# Properties predicted by machine learning for materials that may not exist

A Ho substitutional on Ag in Ag2 Al2 Se3 Te1 (C2, monoclinic) was studied in ML-r²SCAN+rVV10 with HSE06 band edges (remark: further charges may be stable; 4f levels left out), where its (+/0) donor level above the valence band equals 1.87 eV. Within ML-r²SCAN with HSE06 band edges, the $\mathrm{Sr_{Ag}}$ defect in tetragonal GaHg$_{2}$AgS$_{4}$ (I$\bar{4}$2m) (remark: further charges may be stable) is found to have a (+/0) donor level above the valence band of 1.17 eV.